Estimated by a model fitted to DFT

Compound; Symmetry; Case; Functional; Result
o-HfO2; Pca21; Lu occupying one Hf site and W substituting for Hf on neighbouring sites; ML-estimated HSE06; binding energy (positive if they attract) (Lu_Hf(-1) + W_Hf(-3) → Lu_Hf–W_Hf(-4)) -0.29 eV
4H-SiC; P63mc; interstitial Ni beside Sb on the Si site; ML-estimated HSE06; energy gain upon Sb_Si(+1) + Ni_i(0) → Sb_Si–Ni_i(+1) 0.09 eV